Estimates, from a fitted model

For each compound: ML-estimated enthalpy of formation [eV per atom]; ML-estimated coefficient of thermal conductivity [W/(m K)]; ML-estimated average atomic volume [Å³/atom]; ML-estimated Debye characteristic temperature [kelvin]; ML-estimated hardness [GPa]
NdIO is -2.98 2.86 25.3 203 2.81
LiAl0.29Co0.71O2 (lithium aluminum cobalt oxide) is -2.08 5.5 8.15 641 7.4
Yb2O6Se is -2.55 4.16 12.23 384 7.1
Ni5Au4 intermetallic is 0.02 52 13.63 255 2.37
GdS2 (gadolinium disulfide) is -1.96 2.13 20.7 306 3.46
Hg4MnO5 (mercury manganese oxide) is -0.84 1.93 15.60 173 2.09
CuCo intermetallic is 0.07 106 11.46 386 1.83
Pt3CdAl2Li6O13 is -1.89 2.95 9.72 433 6.3